Ni₂MgGe₂ (I4/mmm) by ML-r²SCAN -> bulk modulus B 110 GPa
Rb2CuCl4 (Pnma) by ML-r2SCAN+rVV10 -> bulk modulus B 17.3 GPa
BiAg₂S₃ (Cc) by ML-r2SCAN+rVV10 -> bulk modulus B 50.5 GPa
TiCa₂Fr₃TeF₁₅ (Pna2₁) by ML-r²SCAN -> bulk modulus B 26.7 GPa
NbSc₁₅Y₁₆O₄₈ (P1) by ML-r²SCAN -> bulk modulus B 166 GPa
HfLiON (I4₁md) by ML-r²SCAN -> bulk modulus B 159 GPa
Al₃Pt₂Ca (C2/m) by ML-r²SCAN -> bulk modulus B 107 GPa
Pt₂PdNi₂Cu₂Nb (I4̄m2) by ML-r²SCAN -> bulk modulus B 216 GPa